compound & symmetry & method & transverse sound speed [km/s] \\
\hline
tetragonal CaTb$_2$PdC & P4/mmm, tetragonal & ML-r²SCAN & 2.42 \\
tetragonal Mg$_2$RuIr$_5$B$_2$ & P4/mbm, tetragonal & ML-r²SCAN & 2.90 \\